Estimates for ideal, clean interfaces

Formula & Functional & Remark & Result \\
\hline
rhombohedral AgScO$_2$ (01-12)/chalcopyrite ZnSnSb$_2$ (100) stack & ML-r2SCAN+rVV10 & - & work of interfacial separation 0.37 J m⁻² \\
tetragonal Zr$_3$Te (110)/Ruddlesden-Popper Ca$_3$Ti$_2$O$_7$ (100) stack & ML-r2SCAN+rVV10 & this method failed a lab check: work of separation & work of interfacial separation 2.15 J m⁻² \\
orthorhombic NiGe (001)/cubic LiBr (100) stack & ML-r2SCAN+rVV10 & this method failed a lab check: work of separation & work of interfacial separation 0.31 J m⁻² \\
tetragonal Ti$_2$N (111)/hexagonal Ru (10-10) stack & ML-r2SCAN+rVV10 & - & work of interfacial separation 5.44 J m⁻² \\
orthorhombic YGe (010)/trigonal MgBr$_2$ (0001) stack & ML-r2SCAN+rVV10 & this method failed a lab check: work of separation & work of interfacial separation 0.38 J m⁻² \\
I-42m Cu2CdGeSe4(001) on P42/mmc PtS(101) & ML-r2SCAN+rVV10 & - & work of interfacial separation 0.5 J m⁻² \\
P-42m AgIn5Se8(001) on I4mm Pb2ZrTiO6(110) [perovskite (100)] & ML-r2SCAN+rVV10 & - & work of interfacial separation 0.68 J m⁻² \\
perovskite CaSnO$_3$ (100)/cubic PtP$_2$ (110) stack & ML-r2SCAN+rVV10 & - & work of interfacial separation 2.4 J m⁻² \\
cubic ScNiBi (100)/tetragonal CdSiAs$_2$ (101) stack & ML-r2SCAN+rVV10 & - & work of interfacial separation 1.18 J m⁻² \\
hexagonal Tm (10-10)/rhombohedral KPrO$_2$ (10-14) stack & ML-r2SCAN+rVV10 & this method failed a lab check: work of separation & work of interfacial separation 0.95 J m⁻² \\
Fm-3m Cu(100) on F-43m LuNiSb(110) & ML-r2SCAN+rVV10 & this method failed a lab check: work of separation & work of interfacial separation 2.59 J m⁻² \\
bcc W (110)/orthorhombic CaSc$_2$O$_4$ (100) stack & ML-r2SCAN+rVV10 & this method failed a lab check: work of separation & work of interfacial separation 0.93 J m⁻² \\
orthorhombic Ag$_3$Sn (100)/cubic LaZn (111) stack & ML-r2SCAN+rVV10 & - & work of interfacial separation 1.84 J m⁻² \\
I4/mcm Ba3SiO5(001) on Fm-3m MgS(100) & ML-r2SCAN+rVV10 & - & work of interfacial separation 0.72 J m⁻² \\
P-3m1 Ti2O(01-11) on Fddd RuAl2(001) & ML-r2SCAN+rVV10 & this method failed a lab check: work of separation & work of interfacial separation 3.22 J m⁻² \\
1T-PtTe$_2$ (0001)/cubic CoO (100) stack & ML-r2SCAN+rVV10 & this method failed a lab check: work of separation & work of interfacial separation 0.69 J m⁻² \\
cubic RuAl (110)/cubic HfW$_2$ (100) stack & ML-r2SCAN+rVV10 & - & work of interfacial separation 4.66 J m⁻² \\
β′-NbRu (110)/cubic HfC (100) stack & ML-r2SCAN+rVV10 & - & work of interfacial separation 3.66 J m⁻² \\
hexagonal Sr (10-10)/orthorhombic YSi (001) stack & ML-r2SCAN+rVV10 & - & work of interfacial separation 1.19 J m⁻² \\
orthorhombic SnS (100)/zinc-blende AlSb (111)A stack & ML-r2SCAN+rVV10 & - & work of interfacial separation 0.47 J m⁻² \\
hexagonal Ru (10-10)/orthorhombic SiS$_2$ (010) stack & ML-r2SCAN+rVV10 & this method failed a lab check: work of separation & work of interfacial separation 1.98 J m⁻² \\
L10 MnPt (101)/tetragonal CuAl$_2$ (110) stack & ML-r2SCAN+rVV10 & - & work of interfacial separation 3.36 J m⁻² \\
MoSi$_2$ (101) covered by CoAl (110) & ML-r2SCAN+rVV10 & this method has passed no lab check, and failed one on pairs that react & work of separation (WoS) 4.18 J m⁻² \\
tetragonal Zr$_2$Ni (110)/hexagonal Mg (0001) stack & ML-r2SCAN+rVV10 & - & work of interfacial separation 2.18 J m⁻² \\